Estimates, from a fitted model

For each compound: ML-estimated room-temperature thermal conductivity [W/(cm K)]; ML-estimated Debye temperature Θ_D [K]; ML-estimated temperature of fusion [kelvins]
Cd$_{0.8}$Sr$_{0.2}$F$_{2}$ is 0.0154 320 1288
Co$_{2}$YbGe$_{2}$ is 0.252 309 1564
Sb$_{3.3}$As$_{0.7}$ is 0.088 209 801
LaPdAs2 is 0.062 271 1539
Na3Pr3Te6PdS is 0.0069 179 1210
BiCdK is 0.0134 144 796
Tl$_{3}$NbLa$_{2}$Se$_{7}$ is 0.00422 164 1187
Mg$_{0.88}$Zn$_{0.12}$O is 0.092 833 2446
CdCs$_{4}$I$_{6}$ is 0.00368 95.7 790
Cs$_{0.16}$Na$_{3.84}$Se$_{4}$Sn is 0.0077 182 965
FeSbSe$_{2}$O (No. 129) is 0.0181 205 946
YOI is 0.0353 223 1705
Bi$_{2}$Li$_{3}$I$_{6}$Cl$_{3}$ is 0.00365 143 698
Tl$_{0.165}$Li$_{0.385}$Ag$_{0.4}$InTe$_{2}$ is 0.0074 162 941
Ni0.96Zn0.04O is 0.185 591 2079
Sm$_{2}$Si$_{3}$N$_{6}$ is 0.057 571 2086
Ba$_{0.8}$La$_{0.2}$Fe$_{2}$As$_{2}$ is 0.0195 296 1547
YCu21S13 is 0.0084 276 1268
Ga$_{2}$Ca$_{5}$Sb$_{6}$ is 0.0138 243 1291
Nb$_{3}$Rh$_{0.19}$Au$_{0.81}$ is 0.084 276 1842
Mn3Ge2Te6 is 0.0160 156 958
BeGeP$_{2}$ is 0.56 554 1633
KGd$_{0.96}$La$_{0.04}$W$_{2}$O$_{8}$ is 0.0300 310 1515
Mg$_{2}$PCl is 0.0368 425 1441
Al$_{3}$InNa$_{3}$Li$_{3}$S$_{9}$ is 0.0150 315 1102
K2YbPr2FeO7 is 0.0262 379 1830
CoCl is 0.0385 216 866
Ag$_{0.8}$Na$_{0.2}$F is 0.0088 199 751
MnZrO$_{3}$ (No. 167) is 0.0394 529 2071
Te$_{0.99}$Si$_{0.01}$ (No. 152) is 0.0181 151 692
Nb0.696V0.174B2 is 0.60 873 3005
EuKSe$_{2}$ (No. 166) is 0.0193 194 1437